Machine-learning estimates, not calculations

Crystal & Symmetry & Case & Functional & Remark & Result \\
\hline
4H-SiC & - & nearest-neighbor pair of a C atom at an interstitial site and a Na atom occupying a Si site & ML-HSE06 & shallow levels aren't counted & E(-2/-3) − E_VBM 2.96 eV \\
monoclinic HfO2 & P21/c & C interstitial and the F-on-O substitution on neighbouring sites & surrogate HSE06 & shallow levels aren't counted & depth of the +1/-1 level below the CBM 2.44 eV \\